Compound  Space group  Theory  Plasma frequency [eV]
Y₄IrGa₃  P4₂mc  ML-r2SCAN meta-GGA  3.08
FeRu₆Zn₅  Immm  ML-r2SCAN meta-GGA  3.41
Y₁₀Ga₃Bi₃  P6̄2m  ML-r2SCAN meta-GGA  1.47
Th₃MgAlSi₂C₃  R3m  ML-r2SCAN meta-GGA  2.88